However they are worded, all statements below give machine-learned estimates of the named method's results, not calculations or measurements. Some random noise has been added.

The entry for Rh(111) in contact with SiO$_2$(111) (α-cristobalite type) across an interface containing 3.8e14 atoms/cm² of aluminum (remark: this method failed a lab check: a work of adhesion's change between two substrates) records the estimated r²SCAN+rVV10 relaxed adhesion energy (work per area to split the interface, minimized over which surface keeps the impurity) as 2.1 J/m^2.
The entry for the Ag(111)/tugarinovite-type MoO$_2$(010) interface with carbon at an areal density of 9.3 nm^-2 (remark: not checked against measurements) records the estimated r2SCAN work of separation as 0.2 J/m^2.
Going by estimated r²SCAN+rVV10, the relaxed work of adhesion for Sn(100) in contact with orthorhombic perovskite-type LaGaO$_3$(120) across an interface containing 2.7e14 aluminum atoms per square centimetre (remark: this method failed a lab check: a work of adhesion's change between two substrates) should be 0.88 J/m^2.
For reference, the estimated r²SCAN+rVV10 interfacial work of separation for Cu(001)/CrB-type TaB(111) with silicon at 11.7 atoms per nm² between film and substrate (remark: this method has passed no lab check, and failed one on pairs that react) is about 2.7 J/m^2.
What does estimated r2SCAN give for the relaxed work of separation (impurity left on the energetically preferred surface) of the Bi(0001)/Mo-terminated rhombohedral MoB2-type MoB$_2$(0001) junction incorporating 2.00 ML of chromium (remark: not checked against measurements)? 2.5 J/m^2.
The estimated r²SCAN+rVV10 prediction for the interfacial work of separation of the NiAl(110)/antifluorite-type Li$_2$O(110) interface with magnesium at 2.3 atoms per nm² (remark: this method failed a lab check: a work of adhesion's change between two substrates) is 1.4 J/m^2.
The work of adhesion (energy per area to part the interface into relaxed surfaces, leaving the impurity where the energy is lower) obtained with estimated r²SCAN+rVV10 for the interface between Pt(001) and rock salt-type MgO(110) containing 4.7 atoms/nm² of hydrogen (remark: this method failed a lab check: a work of adhesion's change between two substrates) is about 1.8 J/m^2.
